These calculated values have been blurred a little, so none is exact

approximate HSE06 run on 4H-SiC, nearest-neighbor pair of a C_i interstitial and Si on the C site (remark: at or just beyond a band edge in HSE06) finished: transition level below conduction band (0/-2) = 0.46 eV